Q: What does ML-r2SCAN give for Ba2CaF6 in Immm?
A: The optical permittivity ε_opt is 2.3.

Task: estimate the ML-r2SCAN result for Y2Sc9Al2Ge7 in Pmc21.
Answer: bulk resistivity at room temperature 97 micro-ohm cm

Task: estimate the ML-r2SCAN with HSE06's shift result for non-crystalline bismuth-arsenic-selenium (36 at.% Bi, 26 at.% As and 38 at.% Se) (remark: a learned potential made the glass; this method failed a lab check).
Answer: predicted Tauc gap energy ET 1.0 eV

Task: estimate the ML-r2SCAN+rVV10 result for non-crystalline Si16.2La13.6Zr7O55.6N7.6 (remark: a learned potential made the glass).
Answer: per-atom formation energy -3.2 eV per atom

Q: What does an ML model of a learned potential give for amorphous Sb95Ta5 oxynitride with 6% N?
A: The mass density (ρ) is 4.9 g/cm^3.

Q: What does ML-r2SCAN with HSE06 band edges give for Li incorporated on the Sr sublattice (LiSr) in Sr2PO3N in Pnma (remark: further charges may be stable)?
A: The (0/1-) charge transition level above the VBM is 1.2 eV.

Task: estimate the ML-r2SCAN result for Zr2As3PO14 in P-62m (remark: without LO-TO splitting).
Answer: highest phonon wavenumber at q = 0 (without LO–TO splitting) 1168 cm-1

Task: estimate the ML-r2SCAN+rVV10 with HSE06 band edges result for the Zn (0001)/1L-arsenene contact (remark: this method failed a lab check).
Answer: Schottky barrier Φn 0.6 eV

Task: estimate the ML-HSE06 result for Tm6Ga2O in P21/c (remark: 4f levels left out).
Answer: predicted electronic band gap 0.0 eV

Task: estimate the ML-r2SCAN result for an AlSi gate electrode on a-Al2O3, with 2 interfacial O atoms per nm² (remark: a learned potential made the glass).
Answer: work of separation with slabs frozen at the interface geometry 2.3 J/m^2

Task: estimate the ML-r2SCAN+rVV10 result for NaLiHo2Te4 in C2221.
Answer: bulk modulus B 38 GPa

Task: estimate the ML-r2SCAN+rVV10 with HSE06 band edges result for a cubic YMg (100) contact on fluorite ThO2 (111) (remark: this method failed a lab check).
Answer: Schottky barrier Φn 1.2 eV

Q: What does ML-r2SCAN give for ScNbFe3Ni in R3m?
A: The shear modulus is 77 GPa.

Task: estimate the ML-r2SCAN result for the (116) surface plane of V7Ir2Ga3 in P42/mmc.
Answer: vacuum work function 4.3 eV

Task: estimate the ML model of the study of a defect (r2SCAN+rVV10, against HSE06's band edges) result for interstitial P (P_i) in Bi2OSe2 in P4/nmm (remark: further charges may be stable).
Answer: ΔEf of the defect at midgap under optimal growth conditions for its formation 2.0 eV

Q: What does ML-r2SCAN+rVV10 give for SrCdSnSe4 in Ama2?
A: The predicted electronic band gap is 2.0 eV.